Calculated results with some random noise added

Compound & Space group & System & Theory & Remark & Result \\
\hline
rutile TiO2 & - & nearest-neighbor pair of the titanium vacancy and a F_O substitution & approximate HSE06 & sensitive to the host's soft mode; the host may rearrange around F_O–v_Ti(+1); F_O–v_Ti can rearrange into a lower defect & position of the +1/-3 level above the VBM 1.18 eV \\
m-HfO2 & - & complex of an extra H atom between lattice sites and a single W atom replacing Hf at nearest-neighbour separation & approximate HSE06 & some electrons of W_Hf–H_i(-2) may be the host's own; some electrons of W_Hf–H_i(-3) may be the host's own & (-2/-3) level measured from the valence band maximum 5.23 eV \\
monoclinic ZrO2 & P21/c & H_i interstitial next to an O interstitial & approximate HSE06 & - & ε(+1/-1) − E_V 2.07 eV \\
hafnon, HfSiO4 & - & Si on Hf's site next to Ti on Hf's site & approximate HSE06 & - & thermodynamic +1/0 level above the valence band 1.35 eV \\
silicon & - & Ge on the Si site paired with Pt in place of one Si atom & approximate HSE06 & - & transition level above valence band (+2/+1) -0.11 eV \\
bixbyite In2O3 & Ia-3 & N_O-Si_In complex & approximate HSE06 & - & position of the +4/+3 level above the VBM 1.61 eV \\
InGaZnO4 & P2/m & nearest-neighbor pair of a F_i interstitial and Mg on the Zn site, an ordered alloy & approximate HSE06 & Mg_Zn–F_i(+1) can rearrange into a lower defect; Mg_Zn–F_i can rearrange into a lower defect; the host may rearrange around Mg_Zn–F_i(+1) & transition level for +2/+1 relative to the VBM 0.07 eV \\
HfZrO4 & Pc & La_Hf-W_Hf pair, an ordered alloy & approximate HSE06 & some electrons of La_Hf–W_Hf(-4) may be the host's own; some electrons of La_Hf–W_Hf(-5) may be the host's own; La_Hf–W_Hf(-5) may not be converged & E(-4/-5) − E_VBM 4.98 eV \\
wurtzite GaN & - & complex of scandium substituting for gallium and a nitrogen interstitial & approximate HSE06 & - & ε(+2/+1) − E_V 0.15 eV \\
Cu2O & Pn-3m & Cl on the O sublattice directly beside Cl occupying one O site & approximate HSE06 & - & transition level for -1/-2 relative to the VBM 1.85 eV \\
wurtzite AlN & - & single N vacancy directly beside S occupying one N site & approximate HSE06 & - & ε(-1/-2) − E_V 5.31 eV \\
zinc-blende GaAs & - & nearest-neighbour configuration of Ga substituting for As and the Ga-on-As substitution & approximate HSE06 & - & energy of the +2/+1 transition above the valence band top -0.15 eV \\
diamond-cubic Ge & Fd-3m & C_Ge-N_Ge pair & approximate HSE06 & - & -2/-3 charge-state transition energy above the VBM 0.59 eV \\
α-Al2O3 & - & vacancy left by a missing O atom in the first coordination shell of substitutional La on the Al site & approximate HSE06 & - & transition level for 0/-1 relative to the VBM 7.54 eV \\
bixbyite Sc2O3 & - & nearest-neighbour configuration of Si at a site normally held by Sc and substitutional Zr on the Sc site & approximate HSE06 & - & transition level above valence band (0/-1) 5.19 eV \\
B4 ZnO & - & S_O substitutional defect and a single Ag atom replacing Zn side by side & approximate HSE06 & - & ε(+3/0) referenced to the valence band edge 0.71 eV \\
zinc-blende SiGe & - & Si vacancy next to a Si vacancy, an ordered alloy & approximate HSE06 & v_Si–v_Si(+1) can rearrange into a lower defect; v_Si–v_Si(0) can rearrange into a lower defect; v_Si–v_Si can rearrange into a lower defect & ε(+1/0) above the valence band maximum -0.28 eV \\
rutile SnO2 & - & Al on Sn's site next to a vacancy of O & approximate HSE06 & - & transition level above valence band (+2/+1) -0.07 eV \\
rhombohedral LaAlO3 & R-3c & Ca on La's site next to Ca on La's site & approximate HSE06 & - & +1/0 level, VBM-referenced -0.14 eV \\
zinc-blende ZnTe & - & single N atom replacing Te and N substituting for Te side by side & approximate HSE06 & the host may rearrange around N_Te–N_Te(+2) & (+2/-2) level measured from the valence band maximum 0.76 eV \\